Formula; Symmetry; System; Method; Remark; Result
AlNbV; Fmm2; -; ML-DFT-r2SCAN; -; bulk elastic modulus 147 GPa
ZnMn4O8; C2/m; (001) surface, from the bulk band edges; ML-DFT-HSE06; -; ionization potential 6.2 eV
Pd₈Zn₇; Immm; -; ML-DFT-r2SCAN; -; formation enthalpy -0.5 eV per atom
Au₂BaO₄; I4₁/a; substitutional C on the O site (CO); ML-DFT-HSE06; further charges may be stable; charge-state transition level (-/0) referenced to the VBM 2.3 eV
Hg2Si3O8; C2/m; at 300 K; ML-r2SCAN+U; -; lattice contribution to thermal conductivity in the isotopically pure limit 5 W/m-K
AgAlSeTe; I2₁2₁2₁; -; ML-r2SCAN+rVV10; without LO-TO splitting; highest Γ-point phonon frequency 354 cm^-1
WIr₃/CdTe(001) stack; -; -; ML-DFT-r2SCAN; -; interface energy 1.6 J/m2
Lu2MgWSeO10; C2/c; -; ML-DFT-r2SCAN; -; formation enthalpy -2.5 eV per atom
Cr₅GaZn₈; F4̄3m; -; ML-DFT-r2SCAN; -; formation enthalpy 0.0 eV per atom
ordered MgSn₀.₅Si₀.₅P₂; I4̄; substitutional Pr on the Mg site (PrMg); ML-r2SCAN with HSE06 band edges; "further charges may be stable; 4f levels left out"; charge-state transition level (-/0) referenced to the VBM 2.2 eV
Fm-3m CaS(100) on C2/m MgV2O6(001); -; -; ML-r2SCAN+rVV10; this method failed a lab check; separation work 0.6 J/m2
CrN₂Zr₂(001) slab; P4/nmm; -; ML-DFT-PBEsol; -; work function φ 2.4 eV
amorphous gallium-germanium-antimony-tellurium (7 at.% Ga, 20 at.% Ge, 17 at.% Sb and 56 at.% Te); -; -; ML-r2SCAN+D3; a learned potential made the glass; formation energy E_f 0.0 eV per atom
Sb(0001)/single-layer InSe; -; -; ML-r2SCAN+rVV10 with HSE06 band edges; this method failed a lab check; Schottky barrier Φn 0.4 eV
GeO₃Sr₄(010) slab; P2₁/m; -; ML-RPBE; -; RPBE adsorption energy of N 0.2 eV
Co₂InTa₄; Fd3̄m; -; ML-DFT-r2SCAN; -; bulk elastic modulus 199 GPa